# Estimates from a network trained on simulations for real and hypothetical materials

Crystal & Space group & System & Method & Remark & Result \\
\hline
As2In3LiSe2 & P-4m2, tetragonal & - & ML-r²SCAN+rVV10 & - & average LTC at 300 K excluding isotope scattering, from r2SCAN Boltzmann transport calculations 9.5 W m⁻¹ K⁻¹ \\
Hg0.0625Mg0.9375S0.375Se0.625/Hg0.0625Cd0.375Mg0.5625S on MgSe0.875Te0.125(001) & - & - & ML-HSE06 + spin-orbit coupling & this method failed a lab check & conduction band step from the first layer to the second layer -0.36 eV \\
CrPrSe3 & Pnma, orthorhombic & (103) face & ML-r²SCAN+rVV10 & - & surface energy σ 0.90 J m⁻² \\
Sc6SeS4 & C2/m & - & ML-r2SCAN & - & ρ(300 K) 77 μΩ-cm \\
CaFePdSn & Cmcm, orthorhombic & (221) face & ML-r2SCAN & - & WF 3.77 eV \\
F12H6In5O6Tl & C2/c, monoclinic & (11-1) face & ML-r2SCAN & - & IP 8.22 eV \\
BiF5Sn & Cccm, orthorhombic & - & ML-r2SCAN & - & average linear thermal expansion coefficient at 300 K 22.5 ppm/K \\
β-In0.5Al1.5O3/β-Al0.5In0.25Ga1.25O3 on β-Al0.75Ga1.25O3(001) & - & - & an ML model of a dielectric-dependent hybrid + spin-orbit coupling & this method failed a lab check & valence band step from the second layer to the first layer -0.29 eV \\